Predictions of a model fitted to DFT for known or invented materials (not simulated directly)

ML-HSE06 run on AgAlTeSe [I2₁2₁2₁], N-for-Te substitution (remark: further charges may be stable) finished: ε(-/0) − Ev = 0.1 eV